According to ML-r²SCAN+rVV10 with HSE06 band edges, a K3OI (100) [Pm-3m]/ZrSiO4 (110) [I41/amd] heterostructure has a band offset VBM(K3OI) − VBM(ZrSiO4) of 2.75 eV.

According to ML-r²SCAN, a (001) slab of Ca2Na(AsO4)2 in C2/m (from the bulk band edges) has an ionization potential of 6.59 eV.